## intermetallic MnRuIr4 in C2/m
ML-r2SCAN results
resistivity at 300 K: 22.2 μΩ cm

## yttrium scandium arsenide Y5Sc3As8 in R3m
ML-r2SCAN results
bulk modulus: 83 GPa

## non-crystalline SiO2–ZrO2 (55 mol% SiO2, 45 mol% ZrO2)
ML-r2SCAN with HSE06's shift results
remark: a learned potential made the glass; this method failed a lab check
predicted Tauc gap: 5.65 eV

## non-crystalline Ta0.47Si0.35La0.18O1.07N0.71
ML-r2SCAN results
remark: a learned potential made the glass
formation energy: -2.27 eV/atom

## ThBe7NbNi7O32 in P1
ML-r2SCAN+U+rVV10 results
formation energy: -1.56 eV/atom

## beryllium tin telluride BeSnTe6 in R-3m
ML-r2SCAN results
bulk modulus: 31.8 GPa

## intermetallic Hf2Sn in P-62m
ML-r2SCAN results
plasma frequency: 2.81 eV

## PbSeO3 in R3m
ML-HSE06, on the structure from r2SCAN+rVV10 results
electronic permittivity in HSE06: 4.25

## tin vanadium oxide SnVO4 in I4_1md
ML-r2SCAN+U and HSE06 results
electronic permittivity: 5.56

## zirconium tantalum carbide ZrTa3C4 in Pm-3m, (111) surface
ML-r2SCAN results
surface energy: 3.10 J/m2

## Si6Sn5As15Ru3 in Immm
ML-r2SCAN+rVV10 results
bulk modulus: 77 GPa

## yttrium iridium oxide YIr3O8 in Immm, (001) surface
ML-RPBE results
adsorption energy of OH by RPBE: 0.02 eV